ML estimates for real and hypothetical materials (not calculations)

With ML-r²SCAN with hybrid band edges, we obtain for Ca0.8Si0.2O1.2/GaN (remark: a learned potential made the glass; this method failed a lab check) a conduction band offset of the insulator with respect to the semiconductor of 1.74 eV.
With ML-r²SCAN with hybrid band edges, we obtain for Hf0.9Be0.1O1.16N0.5/4H-SiC (remark: a learned potential made the glass; this method failed a lab check) a conduction band offset of the insulator with respect to the semiconductor of 0.21 eV.
With ML-r²SCAN with hybrid band edges, we obtain for Hf0.6Al0.4O1.1N0.47/4H-SiC (remark: a learned potential made the glass; this method failed a lab check) a conduction band offset of the insulator with respect to the semiconductor of 0.41 eV.
Calculations on La0.9Mg0.1O1.45/Ge with ML-r²SCAN with hybrid band edges (remark: a learned potential made the glass; this method failed a lab check) yield a conduction band offset of the insulator with respect to the semiconductor of 2.78 eV.
Calculations on In0.6Ta0.4O1.9/1L MoS2 with ML-r²SCAN with hybrid band edges (remark: a learned potential made the glass; this method failed a lab check) yield a conduction band offset of the insulator with respect to the semiconductor of 0.32 eV.
With ML-r²SCAN with hybrid band edges, we obtain for Ti0.5Nb0.5O1.37N0.59/4H-SiC (remark: a learned potential made the glass; this method failed a lab check) a conduction band offset of the insulator with respect to the semiconductor of -0.84 eV.
With ML-r²SCAN with hybrid band edges, we obtain for In2O3/GaP (remark: a learned potential made the glass; this method failed a lab check) a conduction band offset of the insulator with respect to the semiconductor of -1.77 eV.
With ML-r²SCAN with hybrid band edges, we obtain for Sb0.6Al0.4O1.71Ba0.19/4H-SiC (remark: a learned potential made the glass; this method failed a lab check) a conduction band offset of the insulator with respect to the semiconductor of 0.03 eV.
With ML-r²SCAN with hybrid band edges, we obtain for Be0.6Zr0.4O1.4/Ge (remark: a learned potential made the glass; this method failed a lab check) a conduction band offset of the insulator with respect to the semiconductor of 2.80 eV.
Calculations on In0.9Sr0.1O1.45/GaN with ML-r²SCAN with hybrid band edges (remark: a learned potential made the glass; this method failed a lab check) yield a conduction band offset of the insulator with respect to the semiconductor of -1.46 eV.
Calculations on In0.6Hf0.4O1.7/GaN with ML-r²SCAN with hybrid band edges (remark: a learned potential made the glass; this method failed a lab check) yield a conduction band offset of the insulator with respect to the semiconductor of -0.52 eV.
With ML-r²SCAN with hybrid band edges, we obtain for Hf0.6P0.4O2.2/4H-SiC (remark: a learned potential made the glass; this method failed a lab check) a conduction band offset of the insulator with respect to the semiconductor of 2.17 eV.
Calculations on Hf0.7Ta0.3O2.15/In2AsP with ML-r²SCAN with hybrid band edges (remark: a learned potential made the glass; this method failed a lab check) yield a conduction band offset of the insulator with respect to the semiconductor of 2.71 eV.
With ML-r²SCAN with hybrid band edges, we obtain for La0.6P0.4O1.9/4H-SiC (remark: a learned potential made the glass; this method failed a lab check) a conduction band offset of the insulator with respect to the semiconductor of 2.16 eV.
With ML-r²SCAN with hybrid band edges, we obtain for Hf0.6Zr0.4O2/GaN (remark: a learned potential made the glass; this method failed a lab check) a conduction band offset of the insulator with respect to the semiconductor of 1.61 eV.
Calculations on Zn0.8Si0.2O1.2/Si with ML-r²SCAN with hybrid band edges (remark: a learned potential made the glass; this method failed a lab check) yield a conduction band offset of the insulator with respect to the semiconductor of -0.24 eV.
Calculations on amorphous Ho0.7Al0.3O1.5 on 4H-SiC with ML-r²SCAN with hybrid band edges (remark: a learned potential made the glass; this method failed a lab check; 4f levels left out) yield a conduction band offset of the insulator with respect to the semiconductor of 0.39 eV.
With ML-r²SCAN with hybrid band edges, we obtain for Ti0.6La0.4O1.31N0.33/4H-SiC (remark: a learned potential made the glass; this method failed a lab check) a conduction band offset of the insulator with respect to the semiconductor of -0.39 eV.
With ML-r²SCAN with hybrid band edges, we obtain for Hf0.9Ca0.1O1.9/SiGe (remark: a learned potential made the glass; this method failed a lab check) a conduction band offset of the insulator with respect to the semiconductor of 2.13 eV.
Calculations on Mg2Ta2O7/GaSb with ML-r²SCAN with hybrid band edges (remark: a learned potential made the glass; this method failed a lab check) yield a conduction band offset of the insulator with respect to the semiconductor of 1.97 eV.
Calculations on amorphous Nb0.5Zr0.5O1.37N0.59 on GaN with ML-r²SCAN with hybrid band edges (remark: a learned potential made the glass; this method failed a lab check) yield a conduction band offset of the insulator with respect to the semiconductor of 0.18 eV.
With ML-r²SCAN with hybrid band edges, we obtain for amorphous Ga0.9Zr0.1O1.13N0.28 on GaAs (remark: a learned potential made the glass; this method failed a lab check) a conduction band offset of the insulator with respect to the semiconductor of 0.03 eV.
Calculations on amorphous Y0.8Ti0.2O1.6 on Si with ML-r²SCAN with hybrid band edges (remark: a learned potential made the glass; this method failed a lab check) yield a conduction band offset of the insulator with respect to the semiconductor of 1.44 eV.
Calculations on Nb0.8Hf0.2O2.4/4H-SiC with ML-r²SCAN with hybrid band edges (remark: a learned potential made the glass; this method failed a lab check) yield a conduction band offset of the insulator with respect to the semiconductor of -0.13 eV.